Crystal, Theory, Remark, Formation energy [eV/atom]
a-B0.72Sr0.28OxNy (N/(N+O) = 0.24), ML-r²SCAN+rVV10, a learned potential made the glass, -2.4
"a-La2O3-Al2O3-ZrO2-HfO2 (11 mol% Al2O3, 9.2 mol% ZrO2 and 7.3 mol% HfO2, balance La2O3)", ML-r²SCAN+rVV10, a learned potential made the glass, -3.7
amorphous Ti50Al28Co14Si8 oxide, ML-r²SCAN+rVV10, a learned potential made the glass, -3.1
a-Se85S6Sn5Al4, ML-r²SCAN+rVV10, a learned potential made the glass, 0.0
"a-Ta2O5-La2O3 (45 mol% La2O3, balance Ta2O5)", ML-r²SCAN+rVV10, a learned potential made the glass, -3.4
"a-Al2O3-B2O3-CaO (18.2 mol% CaO and 16.4 mol% B2O3, balance Al2O3)", ML-r²SCAN+rVV10, a learned potential made the glass, -3.1
amorphous Zn55Te31W7Si7 oxide, ML-r²SCAN+rVV10, a learned potential made the glass, -1.7
amorphous W62Hf38 oxide, ML-r²SCAN+rVV10, a learned potential made the glass, -2.7
amorphous Ni45Sr36La19 oxynitride with 41% N, ML-r²SCAN+rVV10, a learned potential made the glass, -1.8
a-Si0.73N0.12C0.09H0.06 (density 2.348 g/cm³), ML-r²SCAN+rVV10, a learned potential made the glass, 0.0
a-B55Ti34La11, ML-DFT (r2SCAN), a learned potential made the glass, -0.4
amorphous Fe76Si12B12 alloy, ML-DFT (r2SCAN), a learned potential made the glass, 0.0
amorphous Zr68B24Sc8, ML-DFT (r2SCAN), a learned potential made the glass, -0.1
amorphous Co50Zr41B9 alloy, ML-DFT (r2SCAN), a learned potential made the glass, -0.1
a-Te30Ag26Si23Se21, ML-r²SCAN+rVV10, a learned potential made the glass, -0.1
amorphous Fe44Co40Hf16 alloy, ML-DFT (r2SCAN), a learned potential made the glass, 0.0
amorphous Co71B24Fe5 alloy, ML-DFT (r2SCAN), a learned potential made the glass, 0.0
amorphous Si66W34 at 2.314 g/cm³, ML-r²SCAN+rVV10, a learned potential made the glass, 0.2
a-S79Ga16Sb5, ML-r²SCAN+rVV10, a learned potential made the glass, -0.2
a-Hf0.63Zr0.2Lu0.11Nb0.06OxNy (N/(N+O) = 0.29), ML-r²SCAN+rVV10, a learned potential made the glass, -3.1
a-Te58Si42, ML-r²SCAN+rVV10, a learned potential made the glass, 0.0
a-Lu0.52Zr0.48OxNy (N/(N+O) = 0.39), ML-r²SCAN+rVV10, a learned potential made the glass, -2.9
amorphous Fe52Hf22Ni20Ta6 alloy, ML-DFT (r2SCAN), a learned potential made the glass, 0.0
amorphous Nb2O5/La2O3-doped Ta2O5 (18 mol% Nb2O5 and 6 mol% La2O3), ML-r²SCAN+rVV10, a learned potential made the glass, -3.0
a-Sb49S35Ge16, ML-r²SCAN+rVV10, a learned potential made the glass, -0.1
amorphous Si28S72, ML-r²SCAN+rVV10, a learned potential made the glass, -0.5
a-Sb49Te45S6, ML-r²SCAN+rVV10, a learned potential made the glass, 0.0
a-Si0.85Al0.15OxNy (N/(N+O) = 0.55), ML-r²SCAN+rVV10, a learned potential made the glass, -1.9
amorphous Si51Se43S6, ML-r²SCAN+rVV10, a learned potential made the glass, -0.2
a-Ge46Se30As24, ML-r²SCAN+rVV10, a learned potential made the glass, 0.0
a-C55Ti37H8 (density 2.660 g/cm³), ML-r²SCAN+rVV10, a learned potential made the glass, -0.1
amorphous Ag92As8 alloy, ML-r²SCAN+rVV10, a learned potential made the glass, 0.1